Machine-learning estimates, not calculations

film of AgAlSe$_2$ (101) on CuInTe$_2$ (001)
functional: estimated r²SCAN+rVV10
work of separation: 0.63 J/m²

I4/mmm TiH2(112) on Fd-3m TiW(110) [bcc (110)]
functional: estimated r²SCAN+rVV10
work of separation: 3.09 J/m²

film of CoSn$_2$ (100) on ScPt (110)
functional: estimated r²SCAN+rVV10
work of separation: 1.93 J/m²

film of Ta$_3$S$_2$ (010) on BaTe$_2$ (101)
functional: estimated r²SCAN+rVV10
remark: this method failed a lab check: work of separation
work of separation: 0.44 J/m²

film of SmRh (111) on rhombohedral Al$_2$O$_3$ (0001)
functional: estimated r²SCAN+rVV10
remark: this method failed a lab check: work of separation
work of separation: 2.88 J/m²

film of Fe$_4$N (111) on Ru (10-10)
functional: estimated r²SCAN+rVV10
work of separation: 5.17 J/m²

film of BaCu$_4$S$_3$ (010) on AgCuS (001)
functional: estimated r²SCAN+rVV10
work of separation: 0.54 J/m²

Pm-3m YB6(110) on Im-3m Cr(110)
functional: estimated r²SCAN+rVV10
work of separation: 3.55 J/m²